Estimates for ideal, clean interfaces

Calculations on the cubic LaZn (111)/hexagonal MgB2 (10-11) interface with estimated r²SCAN+rVV10 yield a separation work of 2.56 J/m^2.